{"compound": "a-Al54O46 (at.%, mass density 2.086 g cm⁻³)", "method": "ML-r2SCAN+rVV10", "remark": "a learned potential made the glass; the potential biases the coordination", "mean coordination": 4.9}